Estimated by a model fitted to DFT

| crystal | symmetry | case | method | remark | result |
|---|---|---|---|---|---|
| diamond cubic Si | Fd-3m | In on Si's site next to interstitial Be | surrogate HSE06 | - | binding energy of the complex (positive = bound) for neutral pair from neutral constituents 1.08 eV |
| C | Fd-3m | S migration by the vacancy mechanism, diamond-cubic, on C's site, paired with a vacancy of C, charge -1 | ML-HSE06 | - | migration barrier 7.45 eV |
| α-Al$_{2}$O$_{3}$ | - | tungsten–nitrogen defect pair (W$_{\mathrm{Al}}$–N$_{\mathrm{i}}$) | estimated HSE06 | shallow levels aren't counted | (3+/2+) thermodynamic transition level below the conduction band edge 6.89 eV |
| tungstenite (WS$_{2}$) | No. 194 | aluminum–aluminum defect pair (Al$_{\mathrm{W}}$–Al$_{\mathrm{W}}$) | ML-estimated HSE06 | - | binding energy of the complex (positive = bound) for (Al$_{\mathrm{W}}$–Al$_{\mathrm{W}}$)$^{2-}$ from Al$_{\mathrm{W}}^{-}$ + Al$_{\mathrm{W}}^{-}$ -0.31 eV |
| 2H-MoS2 | P63/mmc | W on Mo's site next to interstitial Be | estimated HSE06 | - | binding energy of the complex (positive = bound) for (W$_{\mathrm{Mo}}$–Be$_{\mathrm{i}}$)$^{+}$ from W$_{\mathrm{Mo}}^{0}$ + Be$_{\mathrm{i}}^{+}$ -0.03 eV |
| hexagonal La$_{2}$O$_{3}$ | No. 164 | Te$_{\mathrm{i}}$ migration, q=-2 | surrogate r2SCAN | - | migration barrier 0.95 eV |
| monoclinic ZrO$_{2}$ | - | iron–hydrogen defect pair (Fe$_{\mathrm{i}}$–H$_{\mathrm{i}}$) | ML-HSE06 | - | binding energy of the complex (positive = bound) for E$_{F}$ = E$_{v}$ + E$_{g}$/2 -0.1 eV |
| AlAs | - | diffusion of the N$_{\mathrm{As}}$-V$_{\mathrm{As}}$ complex, q=-3 | ML-estimated r2SCAN | - | migration barrier 2.71 eV |
| ordered zinc-blende InGaAs$_{2}$ | No. 115 | Mn$_{\mathrm{i}}$ migration, q=+3 | ML-r2SCAN | - | migration barrier 0.87 eV |
| α-quartz SiO$_{2}$ | - | silver–strontium defect pair (Ag$_{\mathrm{Si}}$–Sr$_{\mathrm{Si}}$) | ML-predicted HSE06 | shallow levels aren't counted | (4-/5-) thermodynamic transition level above the valence band edge 5.19 eV |
| InGaZnO$_{4}$ | No. 10 | indium–tin defect pair (In$_{\mathrm{Zn}}$–Sn$_{\mathrm{In}}$), modeled as an ordered alloy | ML-predicted HSE06 | - | binding energy of the complex (positive = bound) for (In$_{\mathrm{Zn}}$–Sn$_{\mathrm{In}}$)$^{2+}$ from In$_{\mathrm{Zn}}^{+}$ + Sn$_{\mathrm{In}}^{+}$ -0.33 eV |
| HfZrO$_{4}$ | No. 7 | oxygen–strontium defect pair (O$_{\mathrm{Zr}}$–Sr$_{\mathrm{Hf}}$), modeled as an ordered alloy | ML-predicted HSE06 | shallow levels aren't counted | (0/-) thermodynamic transition level below the conduction band edge 3.99 eV |
| GeO2 | P3121 | B migration by the interstitial mechanism, α-quartz, charge -1 | ML-predicted HSE06 | - | migration barrier 2.12 eV |
| cubic Y2O3 | Ia-3 | Be on Y's site next to Cl on O's site | ML-HSE06 | shallow levels aren't counted | (2+/0) thermodynamic transition level below the conduction band edge 4.65 eV |
| beta-Ga$_{2}$O$_{3}$ | - | carbon–cadmium defect pair (C$_{\mathrm{O}}$–Cd$_{\mathrm{Ga}}$) | ML-HSE06 | - | binding energy of the complex (positive = bound) for E$_{F}$ = E$_{v}$ + E$_{g}$/2 2.03 eV |
| AlN | - | manganese–phosphorus defect pair (Mn$_{\mathrm{Al}}$–P$_{\mathrm{Al}}$) | ML-estimated HSE06 | - | binding energy of the complex (positive = bound) for (Mn$_{\mathrm{Al}}$–P$_{\mathrm{Al}}$)$^{-}$ from Mn$_{\mathrm{Al}}^{-}$ + P$_{\mathrm{Al}}^{0}$ 0.5 eV |
| monoclinic HfO$_{2}$ | No. 14 | copper–nickel defect pair (Cu$_{\mathrm{Hf}}$–Ni$_{\mathrm{i}}$) | estimated HSE06 | shallow levels aren't counted | (-/2-) thermodynamic transition level above the valence band edge 3.15 eV |
| zircon-type HfSiO$_{4}$ | - | silicon–zinc defect pair (Si$_{\mathrm{Hf}}$–Zn$_{\mathrm{Hf}}$) | estimated HSE06 | - | binding energy of the complex (positive = bound) for (Si$_{\mathrm{Hf}}$–Zn$_{\mathrm{Hf}}$)$^{-}$ from Si$_{\mathrm{Hf}}^{0}$ + Zn$_{\mathrm{Hf}}^{-}$ 0.66 eV |
| h-BN | - | carbon–magnesium defect pair (C$_{\mathrm{B}}$–Mg$_{\mathrm{B}}$) | ML-predicted HSE06 | shallow levels aren't counted | (+/0) thermodynamic transition level above the valence band edge 1.03 eV |
| tetragonal SnO | No. 129 | Br$_{\mathrm{i}}$ migration, q=-1 | surrogate HSE06 | - | migration barrier 0.29 eV |
| GaAs | - | silicon–copper defect pair (Si$_{\mathrm{Ga}}$–Cu$_{\mathrm{i}}$) | ML-HSE06 | - | binding energy of the complex (positive = bound) for p-type limit, E$_{F}$ = E$_{v}$ -0.24 eV |
| Ge | - | P$_{\mathrm{i}}$ migration, q=+1 | estimated r2SCAN | - | migration barrier 0.53 eV |
| bixbyite In$_{2}$O$_{3}$ | - | fluorine–lithium defect pair (F$_{\mathrm{i}}$–Li$_{\mathrm{i}}$) | ML-HSE06 | - | binding energy of the complex (positive = bound) for neutral pair from neutral constituents 2.32 eV |
| ZnSe | - | diffusion of the Sr$_{\mathrm{Zn}}$-V$_{\mathrm{Zn}}$ complex, q=-2 | ML-r2SCAN | - | migration barrier 1.77 eV |
| Cu2O | Pn-3m | Y on Cu's site next to interstitial Fe | ML-estimated HSE06 | - | binding energy of the complex (positive = bound) for (Y$_{\mathrm{Cu}}$–Fe$_{\mathrm{i}}$)$^{3+}$ from Y$_{\mathrm{Cu}}^{2+}$ + Fe$_{\mathrm{i}}^{+}$ -1.08 eV |
| 4H-SiC | P63mc | Bi on C's site next to Ti on Si's site | ML-predicted HSE06 | shallow levels aren't counted | (+/0) thermodynamic transition level above the valence band edge 2.37 eV |
| LiTaO3 | R3c | Co migration by the interstitial mechanism, rhombohedral, charge +3 | estimated r2SCAN | - | migration barrier 2.37 eV |
| beta-Si$_{3}$N$_{4}$ | - | rhenium–iron defect pair (Re$_{\mathrm{Si}}$–Fe$_{\mathrm{i}}$) | estimated HSE06 | - | binding energy of the complex (positive = bound) for (Re$_{\mathrm{Si}}$–Fe$_{\mathrm{i}}$)$^{2+}$ from Re$_{\mathrm{Si}}^{+}$ + Fe$_{\mathrm{i}}^{+}$ -0.2 eV |
| 2H-WSe2 | P63/mmc | Ba on W's site next to interstitial Cr | ML-estimated HSE06 | - | binding energy of the complex (positive = bound) for (Ba$_{\mathrm{W}}$–Cr$_{\mathrm{i}}$)$^{0}$ from Ba$_{\mathrm{W}}^{2-}$ + Cr$_{\mathrm{i}}^{2+}$ 1.92 eV |
| bixbyite Sc$_{2}$O$_{3}$ | No. 206 | diffusion of the W$_{\mathrm{Sc}}$-V$_{\mathrm{Sc}}$ complex, q=0 | ML-predicted r2SCAN | - | migration barrier 3.28 eV |
| GaN | - | indium–tungsten defect pair (In$_{\mathrm{Ga}}$–W$_{\mathrm{Ga}}$) | surrogate HSE06 | - | binding energy of the complex (positive = bound) for n-type limit, E$_{F}$ = E$_{c}$ 0.05 eV |
| TaC | Fm-3m | Mn migration by the vacancy mechanism, rock-salt, on C's site, paired with a vacancy of C | ML-r2SCAN | - | migration barrier 4.15 eV |